Estimates, from a fitted model

Columns: ML-estimated formation enthalpy [eV/atom]; ML-estimated bulk modulus [GPa]; ML-estimated atomic volume [Å^3]; ML-estimated Debye temperature [K]; ML-estimated total thermal conductivity [W m⁻¹ K⁻¹]
K3Sr3AsH6Se9, -0.98, 20.3, 23.9, 190, 0.75
SmO2 (Fm-3m), -3.21, 176, 13.16, 420, 5.8
B3N8, -0.06, 25.4, 11.90, 440, 14.7
TiGeLi4, -0.32, 40.2, 15.51, 400, 2.15
LiAlS$_{2}$O$_{8}$, -2.14, 48.3, 11.21, 520, 3.03
Bi$_{3}$ClIn$_{2}$O$_{7}$, -1.50, 71, 16.02, 260, 1.42
CaH$_{0.8}$F$_{1.2}$, -2.82, 67, 13.12, 530, 5.6
Er$_{2}$WO$_{6}$, -3.28, 166, 12.34, 410, 2.82
CsTiHgBr$_{3}$Cl$_{4}$, -1.47, 13.1, 31.0, 130, 0.383
Li$_{2}$B$_{3}$H$_{11}$, -0.24, 12.6, 8.94, 370, 4.35
Zn$_{2}$As, -0.17, 63, 19.16, 260, 8.8
RbAgSe$_{2}$, -0.64, 18.3, 29.5, 150, 0.53
Na$_{2}$Sn$_{6}$O$_{13}$ (No. 12), -1.95, 138, 12.40, 450, 6.2
NaIF$_{6}$, -1.88, 16.0, 15.40, 210, 0.85
ErCo₄Sb, -0.35, 145, 14.62, 310, 10.0
CrN$_{3}$ (No. 194), 0.10, 101, 9.80, 620, 16.3